Estimated by a model fitted to DFT

We ran surrogate DFT-r2SCAN on interstitial vanadium diffusion in germanium dioxide (P4<sub>2</sub>/mnm) (rutile, charge state +4) and found that its migration barrier is 0.97 eV.
When a complex of Hf at a substitutional site and Fe at a substitutional site in silicon is calculated with ML-DFT-HSE06 (remark: shallow levels aren't counted), the transition level above valence band (+1/0) is 0.4 eV.
We ran ML-estimated DFT-HSE06 on Ag on C's site next to Mg on Si's site in 4H-SiC (P63mc) and found that its binding energy (positive if they attract) (Ag_C(+1) + Mg_Si(-1) → Ag_C–Mg_Si(0)) is 2.72 eV.
We ran estimated DFT-HSE06 on S on Ge's site next to interstitial H in zinc-blende SiGe (F-43m) (an ordered alloy) and found that its binding energy (positive if they attract) (S_Ge(0) + H_i(-1) → S_Ge–H_i(-1)) is 0.79 eV.